formula	symmetry	case	method	remark	result
(110) cubic Ru₂ZrGa surface	Fm3̄m	-	ML-r2SCAN	-	surface energy γ 2.09 J/m²
(010) monoclinic AuCu₂Zn₂ surface	C2/m	-	ML-r²SCAN+rVV10	-	work function Φ 4.84 eV
crystalline TaWN2 on amorphous HfO2	-	-	ML-r2SCAN	a learned potential made the glass; this method failed a lab check	effective work function (EWF) 4.60 eV
Ca5GeP2	Pbcm	-	ML-r²SCAN+rVV10	-	shear modulus of elasticity 30.5 GPa
largely disordered Ta₃Pt/a-HfO₂ gate stack	-	-	ML-r2SCAN	a learned potential made the glass	work of separation W_sep without relaxation 3.68 J/m²
junction between AgNbO₃ and Ba₀.₅Pb₀.₅ZrO₃, coherently strained to (001)-oriented LaScO₃	-	-	an ML model of a dielectric-dependent hybrid+SOC	this method failed a lab check	ΔE_c (second layer relative to the first layer) 1.74 eV
RbLiHfS3	Cmcm	-	ML-r²SCAN and r²SCAN+rVV10	-	ion-clamped dielectric constant 5.17
Hf2Ga3Co6Sn3Pd10	P4/mmm	-	ML-r²SCAN+rVV10	-	ΔE_f -0.42 eV/atom
monoclinic MnNi₄Zn	C2/m	-	ML-r2SCAN	-	unscreened plasma frequency 4.59 eV
triclinic Ba₉Ta₃As₉P₄O₁₃	P1	Oᵢ	ML-r²SCAN with HSE06 band edges	further charges may be stable	trap level E_t − E_v (0/−) 0.59 eV
Sc12B4C2S3Br3	R-3m	-	ML-PBEsol	-	resistivity ρ at 300 K 68 μΩ·cm
TiB₂/6H-SiC (0001̄) stack	-	-	ML-r2SCAN	-	specific interfacial energy 1.50 J/m²